# Surrogate-model predictions for possibly hypothetical materials (not calculations)

single-layer GeSe contacted by ZrC (100) by ML-r²SCAN+rVV10 => work of separation without relaxation 1.0 J/m^2
Mg3TaO4(AsO4) in C2/m by ML-r²SCAN+U and HSE06 => ε(0) 9
(211)-oriented BaGa4In surface in F-43m, no. 216 by ML-r2SCAN meta-GGA => E_surf 0.4 J/m^2
Rb3CuN2 in P21/c, no. 14 by ML-r2SCAN meta-GGA => average electron effective mass 1.4 m_0
Ti4In3 in R-3, no. 148 by ML-r2SCAN meta-GGA => compression modulus 96 GPa
Mg2P2O7 in P21/c by ML-r²SCAN+U and HSE06 => ε(0) 6.5
chalcopyrite BeGeAs2 by ML-r²SCANh => ε_∞ 10
(001)-oriented ScNbBiSb3O10 surface in P-1, no. 2, from the bulk band edges by ML-r2SCAN meta-GGA => ionization potential (IP) 5.4 eV
P-4m2 AlInAs2(112) [zincblende (110)] on P-62m Pt2Ge(11-21) by ML-r²SCAN+rVV10 (remark: this method failed a lab check) => separation work 1.9 J/m^2
(131)-oriented KSmP2S7 surface in P21/c, no. 14 by ML-r2SCAN meta-GGA (remark: 4f levels left out) => ionization potential (IP) 5.9 eV
(110)-oriented HgAlOP surface in Pmc21, no. 26, from the bulk band edges by ML-HSE06 hybrid DFT => ionization potential (IP) 5.7 eV
YbSiAg3AsO8 in P-1 by ML-r2SCAN meta-GGA => modulus of elasticity in shear 33 GPa
Ra2BiNbO6 in Fm-3m, no. 225 by ML-r²SCAN+rVV10 => formation energy -2.7 eV/atom
single-layer Sb2Te3 contacted by W (110) by ML-r²SCAN+rVV10 => work of separation without relaxation 3.1 J/m^2
Hg2SeBrCl in C2/m, no. 12 by ML-r²SCAN+rVV10 => average electron effective mass 0.3 m_0
Ba2Pd3Au in R-3m, no. 166 by ML-r2SCAN meta-GGA => formation energy -0.6 eV/atom